# Neural-network predictions for known or invented materials (not first-principles results)

We ran ML-B3LYP on CsCuBeS2 (space group Cmme, No. 67) and found that its high-frequency dielectric constant is 4.15.
When C10H12O14Gd2 (space group P-1, No. 2) is calculated with ML-r²SCAN and r²SCAN+rVV10, the high-frequency dielectric constant is 2.70.
We ran ML-HSE06 on Cs3BiO4(OH)2·3H2O (space group C2/c, No. 15) and found that its high-frequency dielectric constant is 2.61.
When ringwoodite (Mg2SiO4) is calculated with ML-r2SCAN, the high-frequency dielectric constant ε∞ (r2SCAN) is 2.89.
We ran ML-r²SCAN and HSE06 on Sr2Cu(FeO3)2 (space group Pm, No. 6) and found that its high-frequency dielectric constant is 4.56.
We ran ML-HSE06 on RbK2PtO2 (space group Pnnm, No. 58) and found that its high-frequency dielectric constant is 3.35.
When CaS3O9 (space group P21, No. 4) is calculated with ML-HSE06, the high-frequency dielectric constant is 2.34.
We ran ML-r²SCAN and r²SCAN+rVV10 on RbGaS2 (space group I4/mcm, No. 140) and found that its high-frequency dielectric constant is 4.12.
We ran ML-r2SCAN on PbHfN2 (space group R-3m, No. 166) and found that its high-frequency dielectric constant ε∞ (r2SCAN) is 11.0.
We ran ML-HSE06 on TbAl2InMoClO10 (space group P1) and found that its high-frequency dielectric constant is 4.03.
We ran ML-r2SCAN on ZnBe3Se4 (space group P21/m, No. 11) and found that its high-frequency dielectric constant ε∞ (r2SCAN) is 5.75.
We ran ML-HSEsol on Mg3ZnSe4 (space group P-43m, No. 215) and found that its high-frequency dielectric constant is 4.62.
We ran ML-r2SCAN on BaSrRuH6 (space group R-3m, No. 166) and found that its high-frequency dielectric constant is 4.37.
When Mn8O10Cl3 (space group P1, No. 1) is calculated with ML-r²SCAN+U and HSE06, the high-frequency dielectric constant is 4.57.
When FeIn2AlO6 (space group R3, No. 146) is calculated with ML-r²SCAN+U and HSE06, the high-frequency dielectric constant is 4.28.
We ran ML-r2SCAN on Y7MoSi8O28 (space group P1, No. 1) and found that its high-frequency dielectric constant is 3.27.